Approximate values from a learned model (not first-principles results)

triclinic RbCu₁₅ZnBe₇Si₈Te₃₂ [P1]; ML-HSEsol; magnetic moment 0.000 Bohr magnetons per atom
NaNbS2 [P63/mmc]; ML-r²SCAN; me* in the ab plane 0.75 m₀